Read every value below as a machine-learned estimate of what the stated method would give, not as a calculation or measurement. Some random noise has been added.

In estimated HSE06, the trap binding energy (last interstitial only, all species neutral, positive if trapped) associated with the O interstitial bound to a vacant site bordered by three Zn in substitutional positions in Si-I is 2.2 eV.
If you need the association energy for neutral pair from neutral constituents (isolated defects minus complex) for a complex of substitutional Bi on the Si site and substitutional Li on the Si site in zinc blende Si0.5Ge0.5 (an ordered alloy), estimated HSE06 gives 1.35 eV.
For a vacancy whose nearest neighbours include one Al and two Mg in diamond cubic Si (Fd-3m), the total binding energy (energy released on assembling the neutral cluster from isolated neutral defects) at the estimated HSE06 level of theory is about 4.6 eV.
Density functional theory with estimated HSE06 puts the interstitial trapping energy (energy before capture minus energy after, neutral charge states throughout) for the defect in Si-I made by adding Cl at an interstitial site to the BV complex at 4.4 eV.
[estimated HSE06] The association energy (neutral defects, positive means attraction) for substitutional vanadium adjacent to the Nb interstitial in diamond-cubic Ge (#227) is 2.3 eV.
This section concerns the Nb_i-Br_Ge complex in zincblende Si0.5Ge0.5 (F-43m, no. 216, ordered alloy), whose E_b for neutral pair from neutral constituents (> 0 is attractive) in estimated HSE06 is 1.7 eV.
The estimated HSE06 interstitial detachment energy (cost of moving the added interstitial far from the cluster, all species neutral) for a single Co interstitial trapped by a dopant-vacancy complex of composition NV in Si is 3.45 eV.
At the estimated HSE06 level, the vacancy-dopant cluster binding energy (amount by which the neutral cluster lies below all its isolated neutral parts) for a cluster of four Ga substituted next to a vacancy in Si is 5.61 eV.
Here the association energy (neutral defects, isolated defects minus complex) for Oᵢ-Ni_Si in zinc-blende SiGe (ordered alloy) is given by estimated HSE06 as 0.2 eV.
Going by estimated HSE06, the binding energy (positive if they attract) (between neutral defects) for the Au-Se pair (Au$_\text{i}$–Se$_\text{Ge}$) in zinc-blende SiGe (an ordered alloy) should be 1.6 eV.
For the C_i–Ni_i center in zinc-blende GeSi (an ordered alloy), we find the estimated HSE06 E_b (energy released on pairing) for neutral defects to be 1.5 eV.
For the vacancy-centred BiMgV cluster in diamond-cubic Ge, the estimated HSE06 total binding energy (energy released on assembling the neutral cluster from isolated neutral defects) is about 3.46 eV.
